According to ML-r2SCAN+rVV10, trigonal S8 Se4 Ta3 Yb4 (P3_221, no. 154) has a ΔEf of -1.60 eV/atom.

According to ML-r2SCAN+D3, amorphous germanium-silicon-tellurium (8 at.% Ge, 11 at.% Si and 81 at.% Te) (remark: a learned potential made the glass) has an estimated electronic band gap ignoring tail states of 1.01 eV.